ZrBaNa2Si2O7F2 in P21/c
functional: ML-r²SCAN
E(VB) − E(VB−1): 0.001 eV